A fitted model's guesses (not calculations).

Q: What does ML-r2SCAN+rVV10 give for two-layer Zn$_{2}$La$_{2}$S$_{5}$ (remark: this method failed a lab check)?
A: The reversible work of separation per unit interface area is 0.42 J m-2.

Q: What does ML-r2SCAN with HSE06 band edges give for the TaV$_{2}$/beryllium telluride (001) metal-semiconductor junction (remark: this method failed a lab check)?
A: The n-SBH is 2.0 eV.

Task: estimate the ML-r2SCAN meta-GGA result for the (210) facet of Ga$_{6}$In (space group Pbam).
Answer: specific surface energy 0.4 J m-2

Q: What does ML-r2SCAN+rVV10 give for the (021) surface of HfNi2 (space group Cmcm)?
A: The workfunction is 4.3 eV.

Task: estimate the ML-r2SCAN+rVV10 result for amorphous Nb48Te45Ti7 oxide (remark: a learned potential made the glass).
Answer: formation energy E$_{f}$ -2.1 eV per atom

Task: estimate the ML-r2SCAN and r2SCAN+rVV10 result for NbBr4 (space group C2/m).
Answer: static relative permittivity 8

Task: estimate the ML-r2SCAN meta-GGA result for Mn$_{2}$NiPd$_{9}$ (space group P4/mmm).
Answer: heat of formation -0.2 eV per atom

Task: estimate the ML-RPBE result for the (0001) facet of CdIn$_{2}$Ni$_{3}$ (space group P-6m2).
Answer: energy of carbon adsorption with the revised Perdew–Burke–Ernzerhof (RPBE) functional 2.3 eV